{"formula": "Sr9In4 intermetallic", "sg": "I4/m, #87", "xc": "ML-r²SCAN", "resistivity ρ at 300 K [μΩ cm]": 153}
{"formula": "Mn", "sg": "P6_3/mmc, #194", "case": "(11-23) surface plane", "xc": "ML-r²SCAN+D4", "workfunction [eV]": 4.17}
{"formula": "Hf2Ni2AlBi intermetallic", "sg": "I-42d, #122", "case": "(213) surface plane, from the bulk band edges", "xc": "ML-r²SCAN+rVV10", "E_vac − E_VBM [eV]": 4.31}
{"formula": "scandium platinum germanide Sc5Pt4Ge6", "sg": "Immm, #71", "xc": "ML-r²SCAN", "modulus of rigidity (G) [GPa]": 67}
{"formula": "ZnWO4", "sg": "P2/c", "xc": "ML-r²SCAN", "mean linear CTE at room temperature [×10⁻⁶ K⁻¹]": 8.4}
{"formula": "Rb3Ca2Ag4Hg6 intermetallic", "sg": "P4mm, #99", "xc": "ML-r²SCAN", "predicted VBM–CBM gap [eV]": 0.00}
{"formula": "Y6ReO12", "sg": "R-3", "xc": "ML-r²SCAN", "remark": "without LO-TO splitting", "highest Γ-point phonon frequency [cm^-1]": 774}
{"formula": "Gd2 O6 Te1", "sg": "P2_12_12_1, #19", "case": "Br_O", "xc": "ML-PBE0", "remark": "further charges may be stable", "(+/0) thermodynamic transition level above the valence band edge [eV]": 4.04}
{"formula": "Bi1 Ca1 O6 V1 Zn1", "sg": "P2_1/m, #11", "case": "(001) surface plane", "xc": "ML-r²SCAN", "E_surf [J/m²]": 0.60}
{"formula": "aluminum nitride AlN", "sg": "P6_3mc, #186", "case": "Zr_Al", "xc": "ML-HSE06", "remark": "further charges may be stable", "(+/0) thermodynamic transition level above the valence band edge [eV]": 4.63}
{"formula": "strontium titanium oxide Sr2TiO4", "sg": "I4/mmm, #139", "case": "Nb_Ti", "xc": "an ML model of the study of a defect (r²SCAN, against HSE06's band edges, with one trapped carrier's self-interaction removed)", "remark": "further charges may be stable", "defect formation energy at mid-gap under the most favorable growth conditions [eV]": -1.20}
{"formula": "Hf6MnFeB5Pt5", "sg": "C2", "xc": "ML-r²SCAN", "heat of formation [eV per atom]": -0.87}
{"formula": "amorphous Si54Zr46 oxide", "xc": "ML-r²SCAN+rVV10", "remark": "a learned potential made the glass", "gravimetric density [g cm⁻³]": 3.62}
{"formula": "BiAlSn6O16", "sg": "Cm", "case": "neutral O vacancy, O-rich", "xc": "ML-r²SCAN+U", "ΔE_f [eV]": 1.70}
{"formula": "LaNiCuGa2", "sg": "P4/nmm", "case": "(112) surface", "xc": "ML-r²SCAN", "meta-GGA (r2SCAN) adsorption energy for *S [eV]": -2.35}
{"formula": "Ba2AgIn intermetallic", "sg": "Amm2, #38", "xc": "ML-r²SCAN", "predicted VBM–CBM gap [eV]": 0.00}
{"formula": "amorphous Se67La33 oxynitride with 40% N", "xc": "ML-r²SCAN", "remark": "a learned potential made the glass", "formation energy [eV per atom]": -1.64}
{"formula": "Li solute in Cu at 450 K", "xc": "ML-r²SCAN", "segregation free energy at grain boundaries (ΔF_seg) [eV]": -0.26}
{"formula": "Yb4La2B5", "sg": "Pmm2", "xc": "ML-r²SCAN", "heat of formation [eV per atom]": -0.30}
{"formula": "CoFeB glass (atomic ratio Co:Fe:B = 60:31:9)", "xc": "ML-r²SCAN", "remark": "a learned potential made the glass", "gravimetric density [g cm⁻³]": 8.25}
{"formula": "interface between W(110) and Mo-terminated SrMoO3(001)", "xc": "ML-r²SCAN+rVV10", "remark": "this method failed a lab check", "interfacial work of separation [J/m²]": 3.29}
{"formula": "As1 Se1 Si1", "sg": "C2/m, #12", "xc": "ML-HSE06 with spin-orbit coupling", "predicted VBM–CBM gap [eV]": 1.54}
{"formula": "cubic BaF2(111) on an enargite Cu3AsS4(010) substrate", "xc": "ML-r²SCAN+rVV10 with HSE06 band edges", "valence band step from Cu3AsS4 to BaF2 [eV]": -4.15}
{"formula": "interface between Ag(001) and PbWO4(001)", "xc": "ML-r²SCAN+rVV10", "remark": "this method failed a lab check", "interfacial work of separation [J/m²]": 0.57}